| compound | symmetry | system | theory | remark | result |
|---|---|---|---|---|---|
| monoclinic Cs4Na9Mg16Tl3S24 | #12 | - | ML-r2SCAN | - | r2SCAN electronic dielectric constant 3.97 |
| orthorhombic CrHfTiO7 | #57 | - | ML-r2SCAN | - | ε(0) 24.0 |
| GaN channel with an amorphous Hf0.6Ta0.4O2.2 dielectric | - | - | ML-r²SCAN with hybrid band edges | a learned potential made the glass; this method failed a lab check | conduction-band edge of Hf0.6Ta0.4O2.2 above that of GaN 1.59 eV |
| rhombohedral Y2CoPtRh | #166 | - | ML-r2SCAN | - | shear modulus G 42.4 GPa |
| cubic SrNi2Ba | #225 | - | ML-r2SCAN | - | compression modulus 32.0 GPa |
| orthorhombic CaMgGe | #62 | substitutional Tm impurity at the Ca site (Tm(Ca)) | ML-r²SCAN with HSE06 band edges | further charges may be stable; 4f levels left out | (0/+1) charge transition level above the VBM 0.28 eV |
| rhombohedral Li5La4Pd2Rh2N5 | #160 | - | ML-r2SCAN | - | ħω_p 2.72 eV |
| monoclinic TmNbO4(010) slab | #13 | - | ML-r²SCAN+rVV10 | - | E_surf 0.97 J/m² |
| monoclinic C6H8N4 | #14 | substitutional Li impurity at the C site (Li(C)) | ML-DD-RSH-CAM | further charges may be stable | (0/+1) charge transition level above the VBM 2.07 eV |
| orthorhombic Ca2Zn10CuPt4 | #65 | - | ML-r2SCAN | - | formation enthalpy -0.49 eV atom⁻¹ |
| hexagonal SrCo2Si12Pt6 | #191 | - | ML-PBEsol with spin–orbit coupling | - | bulk resistivity at room temperature 30.1 μΩ·cm |
| TiN(001) on Si3N4(10−10) (β-silicon nitride structure) | - | - | ML-r²SCAN+rVV10 | this method failed a lab check | work of interfacial separation per unit area 1.95 J/m² |
| HfIr3 contact to Si(110), with Ag segregation | - | - | ML-r²SCAN with HSE06 band edges | this method failed a lab check | electron Schottky barrier 0.57 eV |
| Ti3W4C7 | R-3m | (01-12) surface | ML-r2SCAN | - | vacuum work function 4.26 eV |
| Cu3SbS4 | I-42m | - | ML-r2SCAN | - | ħω_p 0.98 eV |
| Ir(111) on top of NaTaO3(010) | - | - | ML-r²SCAN+rVV10 with HSE06 band edges | - | electron Schottky barrier 0.99 eV |